Rough figures, taken from calculations and perturbed at random.

Using approximate r²SCAN, we find that the segregation energy at the most favorable site for F-doped Ag at 850 K is about -1.21 eV.
Estimated pair binding energy for F$_\text{O}^{+}$ + Zr$_\text{Sc}^{+}$ → (F$_\text{O}$–Zr$_\text{Sc}$)$^{2+}$ (positive means attraction) for a F dopant on an O site next to a Zr dopant on a Sc site in C-type scandium sesquioxide (approximate PBE0): -0.5 eV.
[approximate HSE] The transition level ε(−/0) measured down from the CBM for a Sn dopant on a Hf site next to a N interstitial in monoclinic hafnium(IV) oxide is 3.12 eV.
Result for Fm-3m LaN(100) on Fm-3m HfO2(110), approximate r2SCAN+rVV10 with HSE06 band edges level, conduction band offset (LaN relative to HfO$_{2}$): about -1.96 eV.
[approximate PBE0] The pair binding energy for S$_\text{N}^{+}$ + Si$_\text{B}^{0}$ → (S$_\text{N}$–Si$_\text{B}$)$^{+}$ (positive means attraction) for a S dopant on a N site next to a Si dopant on a B site in BN (boron nitride) (F$\bar{4}$3m) is -0.52 eV.
